Properties predicted by machine learning for possibly hypothetical materials (not first-principles results):

Y2Sc4CuSiS11 (space group P21/m) by ML-r2SCAN and r2SCAN+rVV10 => static dielectric constant 17.7
BaSr3Cu2O6 (space group Pmm2), neutral O vacancy, O-rich by ML-r2SCAN+U => formation energy 2.56 eV
a-SiO₂/(La,U)O_x/a-HfO₂ (La:U = 50:50 in the interlayer) by ML-DFT (r2SCAN) (remark: a learned potential made the glass; this method failed a lab check; the HfO2 is largely crystalline) => threshold shift -0.327 V
Ga₃Pd₂₀Sn₆ (space group Fm3̄m, no. 225) by ML-DFT (r2SCAN) => formation energy -0.52 eV/atom
RbNaMgP₂O₇ (space group Cmc2₁, no. 36) by ML-hybrid DFT (HSE06) => estimated band gap 6.49 eV
copper(II) fluoride (CuF₂) (space group Pbam, no. 55) by ML-r2SCAN and HSE06 => electronic permittivity 2.55
Ni₃Al₂O₃N₂ (space group R3m, no. 160) by ML-HSE06+D3 => formation energy -1.41 eV/atom
ZnSe(001)/Nb₃Os interface by ML-r2SCAN with HSE06 band edges (remark: this method failed a lab check) => electron barrier 1.21 eV